Calculated results with some random noise added

approximate HSE run on c-Si, tin–sulfur complex (Sn_Si–S_Si) finished: pair binding energy (positive means attraction) for (S_Si-Sn_Si) (q = 0) formed from S_Si (q = 0) + Sn_Si (q = 0) = 0.18 eV